Estimates from a network trained on simulations for real and hypothetical materials.

C16H15NO3S (P-1, #2)
functional: ML-HSE06
predicted Eg: 3.88 eV